## CaLi<sub>2</sub>Si in #215, Al<sub>Ca</sub> defect, in the growth regime where the defect forms most readily
ML-r2SCAN with HSE06 band edges results
remark: further charges may be stable
formation energy (charge +1, Fermi level at VBM): 0.78 eV

## Sr3Al3Pb2SbO14 in P321, Cl on O's site, in the growth that favours it most
ML-r2SCAN with HSE06 band edges results
remark: further charges may be stable
formation energy (charge +1, Fermi level at VBM): -0.53 eV

## ZnAl10O16 in R3m, In on Zn's site, in the growth that favours it most
ML-r2SCAN with HSE06 band edges results
remark: further charges may be stable
formation energy (charge +1, Fermi level at VBM): -2.81 eV

## SnF<sub>2</sub> (tin difluoride) in #11, S<sub>F</sub> defect, in the growth regime where the defect forms most readily
ML-r2SCAN+rVV10 with HSE06 band edges results
remark: further charges may be stable
formation energy (charge +1, Fermi level at VBM): 0.50 eV

## AgPrTe<sub>2</sub> in #227, Sr<sub>Ag</sub> defect, in the growth regime where the defect forms most readily
ML-r2SCAN+rVV10 with HSE06 band edges results
remark: further charges may be stable
formation energy (charge +1, Fermi level at VBM): 0.50 eV

## BaTe<sub>2</sub> (barium ditelluride) in #140, O<sub>Te</sub> defect, in the growth regime where the defect forms most readily
ML-r2SCAN+rVV10 with HSE06 band edges results
remark: further charges may be stable
formation energy (charge +1, Fermi level at VBM): 2.31 eV

## Ba<sub>2</sub>Sb<sub>6</sub>Si in #11, Si<sub>Sb</sub> defect, in the growth regime where the defect forms most readily
ML-r2SCAN+rVV10 with HSE06 band edges results
remark: further charges may be stable
formation energy (charge +1, Fermi level at VBM): 1.13 eV

## CdGePbS<sub>4</sub> in #82, S<sub>i</sub> defect, in the growth regime where the defect forms most readily
ML-r2SCAN+rVV10 with HSE06 band edges results
remark: further charges may be stable
formation energy (charge +1, Fermi level at VBM): 0.57 eV

## Ca4Ta2O9 in P21/c, Mn on Ca's site, in the growth that favours it most
ML-r2SCAN with HSE06 band edges results
remark: further charges may be stable
formation energy (charge +1, Fermi level at VBM): -2.58 eV

## Cu3In2GaSe6 in C2, Ga vacancy, in the growth that favours it most
ML-r2SCAN with HSE06 band edges results
remark: further charges may be stable
formation energy (charge +1, Fermi level at VBM): 2.30 eV

## HgTe in P3221, Sb on Te's site, in the growth that favours it most
ML-r2SCAN+rVV10 with HSE06 band edges results
remark: further charges may be stable
formation energy (charge +1, Fermi level at VBM): 0.62 eV

## wurtzite-stannite copper magnesium tin sulfide, Pr<sub>Mg</sub> defect, in the growth regime where the defect forms most readily
ML-r2SCAN with HSE06 band edges results
remark: further charges may be stable
formation energy (charge +1, Fermi level at VBM): 0.54 eV

## Cu2CdGeTe3S in Cm, P on Ge's site, in the growth that favours it most
ML-r2SCAN+rVV10 with HSE06 band edges results
remark: further charges may be stable
formation energy (charge +1, Fermi level at VBM): 0.99 eV

## WSeS (tungsten sulfide selenide) in #187, Se<sub>i</sub> defect, in the growth regime where the defect forms most readily
ML-r2SCAN+rVV10 with HSE06 band edges results
remark: further charges may be stable
formation energy (charge +1, Fermi level at VBM): 3.84 eV

## AlP (aluminum monophosphide) in #216, Ge<sub>Al</sub> defect, in the growth regime where the defect forms most readily
ML-r2SCAN with HSE06 band edges results
remark: further charges may be stable
formation energy (charge +1, Fermi level at VBM): -1.04 eV

## S<sub>4</sub>SiSr<sub>2</sub> in #11, S<sub>Sr</sub> defect, in the growth regime where the defect forms most readily
ML-r2SCAN with HSE06 band edges results
remark: further charges may be stable
formation energy (charge +1, Fermi level at VBM): 1.00 eV